Surrogate-model predictions

formula, method, remark, W_sep [J/m^2]
orthorhombic PtSi(011)/hexagonal PdTe(10-10) stack, ML-r²SCAN+rVV10, -, 1.58
α-Co2Si(001)/rhombohedral PdCoO2(0001) stack, ML-r²SCAN+rVV10, -, 4.9
Pm-3m PrMg(110) on Pnma NiGe(101), ML-r²SCAN+rVV10, -, 2.68
rhombohedral Sb(0001)/rhombohedral Bi2Te3(0001) stack, ML-r²SCAN+rVV10, this method failed a lab check: work of separation, 0.39
Au(111)/Ti-terminated Mn5Si3-structured Ti5Si3(10−11), ML-r²SCAN+rVV10, "this method has passed no lab check, and failed one on pairs that react", 3.2
hexagonal close-packed Os(0001)/orthorhombic PdGe(011) stack, ML-r²SCAN+rVV10, -, 3.12
tetragonal Fe2B(211)/hexagonal NiAs(10-10) stack, ML-r²SCAN+rVV10, -, 2.44
cubic PtSn2(110)/hexagonal Pt2Ge(11-21) stack, ML-r²SCAN+rVV10, -, 2
orthorhombic CrB(021)/hexagonal MoSe2(0001) stack, ML-r²SCAN+rVV10, this method failed a lab check: work of separation, 1.74
Fm-3m LaN(100) on R-3c LaAlO3(01-12), ML-r²SCAN+rVV10, -, 1.33
Rh(111)/zircon-structured ScPO4(100), ML-r²SCAN+rVV10, this method failed a lab check: a work of adhesion's change between two substrates, 0.8
cubic LiZn(100)/cubic VN(100) stack, ML-r²SCAN+rVV10, -, 1.38
Pm-3m HoHg(100) on P-31m Ta2N(10-10), ML-r²SCAN+rVV10, -, 3.89
Pm-3m Pd3Sn(111) on R-3 In6WO12(0001), ML-r²SCAN+rVV10, this method failed a lab check: work of separation, 0.92
cubic TaN(100)/orthorhombic CoB(001) stack, ML-r²SCAN+rVV10, -, 3.68
trigonal SrMg2Sb2(0001)/trigonal Mg3Sb2(10-11) stack, ML-r²SCAN+rVV10, -, 0.94
Cmcm ZrSi(010) on P42/nmc ZrO2(001), ML-r²SCAN+rVV10, this method failed a lab check: work of separation, 1.66
Mn5Si3-type Ti5Si3(0001)/hexagonal CuS(0001) stack, ML-r²SCAN+rVV10, -, 3.87
tetragonal NbRu(101)/cubic GaP(110) stack, ML-r²SCAN+rVV10, this method failed a lab check: work of separation, 2.91
monoclinic Pt6Si5(001)/tetragonal NbO2(100) stack, ML-r²SCAN+rVV10, this method failed a lab check: work of separation, 1.61
fluorite-type PtIn2(111)/rhombohedral YOF(01-12) stack, ML-r²SCAN+rVV10, this method failed a lab check: work of separation, 0.63
P4/nmm CuMnAs(001) on I4/mcm Co2B(211), ML-r²SCAN+rVV10, -, 3.59
La(001) on IrO2(110) (rutile structure), ML-r²SCAN+rVV10, "this method has passed no lab check, and failed one on pairs that react", 5.18
rhombohedral Y2C(10-14)/hexagonal Mo2GaC(0001) stack, ML-r²SCAN+rVV10, -, 3.18
Ti(0001) on Ni2B(112) (CuAl2 structure), ML-r²SCAN+rVV10, "this method has passed no lab check, and failed one on pairs that react", 5.24
Cu(001)/TiSi2(111) (C54 type), ML-r²SCAN+rVV10, "this method has passed no lab check, and failed one on pairs that react", 2.93
cubic ZrIr3(111)/hexagonal YCu5(10-10) stack, ML-r²SCAN+rVV10, -, 3.82
tetragonal TaO2(100)/NaCl-type LiI(100) stack, ML-r²SCAN+rVV10, this method failed a lab check: work of separation, 0.35
cubic Mg3NF3(100)/B1 MgO(100) stack, ML-r²SCAN+rVV10, -, 2.1
CrSi2-type NbGe2(0001)/body-centered cubic Ta(110) stack, ML-r²SCAN+rVV10, -, 4.43
In(101)/CuAl2-structured Ta2B(101), ML-r²SCAN+rVV10, "this method has passed no lab check, and failed one on pairs that react", 2.77
CsCl-type HoRh(111)/cubic GaAs(111)A stack, ML-r²SCAN+rVV10, this method failed a lab check: work of separation, 2.58